# Learned estimates of DFT results for known or invented materials (not simulated directly)

[ML-HSE06+D3] Ga4SnSb2Te (space group I-42m): predicted band gap = 0.78 eV
[ML-HSE06] Cs4IrO4 (space group Pn-3m): predicted band gap = 2.43 eV
[ML-HSE06] Ta4PC3 (space group P63/mmc): predicted band gap = 0.00 eV
[ML-HSEsol] Ba3BeTe3S (space group F23): predicted band gap = 2.32 eV
[ML-HSE06] Tl2CdF4 (space group Cmmm): predicted band gap = 3.70 eV
[ML-HSE06] AgSN4 (space group P-1): predicted band gap = 1.96 eV
[ML-HSE06] Na3BrAt2 (space group Cc): predicted band gap = 3.77 eV
[ML-HSE06] ZnCd2Ag3B3Se9 (space group P-31m): predicted band gap = 1.30 eV